junction between GaAs and AlAsSb (Sb fraction 0.5625) on GaSb(001) / ML-HSE06+SOC (remark: this method failed a lab check) / ΔE$_c$ (AlAs$_{0.4375}$Sb$_{0.5625}$ relative to GaAs) 0.9 eV
Fe$_2$CrZn$_4$VNb$_3$ [P2/c, monoclinic] / ML-HSE / estimated E$_{gap}$ 0.0 eV
RhYO$_3$ [Cmcm, orthorhombic], Pd incorporated on the Y sublattice / an ML model of the study of a defect (r2SCAN, against HSE06's band edges) (remark: further charges may be stable) / formation energy of the defect with the Fermi level at mid-gap, under growth conditions that favour it 1.4 eV
Al(111) on LaScO3(100) (orthorhombic perovskite structure) / ML-r2SCAN+rVV10 (remark: this method failed a lab check) / work of separation 1.3 J m⁻²
orthorhombic Pd$_3$S(001) contact to hexagonal MoTe$_2$(0001) / ML-r2SCAN+rVV10 with HSE06 band edges (remark: this method failed a lab check) / n-type Schottky barrier 0.5 eV
Cu$_5$Ga$_2$ZnMg$_3$La$_3$ [Amm2, orthorhombic], (001) slab / ML-r²SCAN / vacuum work function 3.2 eV
Hf$_5$Pt [Cmmm, orthorhombic] / ML-r2SCAN+rVV10 / E$_f$ -0.3 eV atom⁻¹
amorphous SiO2/HfO2 with an oxide layer of 75% Cs and 25% Pb / ML-r²SCAN (remark: a learned potential made the glass; this method failed a lab check; the HfO2 is largely crystalline) / ΔV$_T$ -1.96 V
Al$_2$TiLi [P4/mmm, tetragonal] / ML-GGA-PBEsol / modulus of rigidity 58 GPa
P42/mnm TaO2(100) on P-3c1 Mg4Ta2O9(0001) / ML-r2SCAN+rVV10 with HSE06 band edges (remark: this method failed a lab check) / n-type Schottky barrier 3.4 eV
HfCaO$_3$ [I4$_1$/a, tetragonal], Al incorporated on the Hf sublattice / ML-HSE (remark: further charges may be stable) / (-1/0) charge transition level above the VBM 1.0 eV
ZrIr2 on SiGe(001) / ML-r²SCAN / interface energy 0.2 J m⁻²
junction between K$_{0.5}$Na$_{0.5}$Ta$_{0.75}$Nb$_{0.25}$O$_3$ and LaAl$_{0.5}$Y$_{0.5}$O$_3$ on K$_{0.5}$Ag$_{0.5}$Ta$_{0.75}$Sb$_{0.25}$O$_3$(001) / an ML model of a dielectric-dependent hybrid+SOC (remark: this method failed a lab check) / ΔE$_v$ (K$_{0.5}$Na$_{0.5}$Ta$_{0.75}$Nb$_{0.25}$O$_3$ relative to LaAl$_{0.5}$Y$_{0.5}$O$_3$) 0.0 eV
Al–Ta–Hf–Si–O glass (20.2 at.% Al, 7.4 at.% Ta, 6.7 at.% Hf, 1.1 at.% Si and 64.5 at.% O) / ML-r2SCAN+rVV10 (remark: a learned potential made the glass) / Young's modulus 137 GPa
Si–Sc–Mg–O glass (19 at.% Si, 13.4 at.% Sc, 4.8 at.% Mg and 62.8 at.% O) / ML-r²SCAN (remark: a learned potential made the glass) / energy of formation (E$_{form}$) -3.2 eV atom⁻¹
Th$_2$RbN$_3$ [I4/mmm, tetragonal], (103) slab / ML-r²SCAN / γ$_{surf}$ 0.9 J m⁻²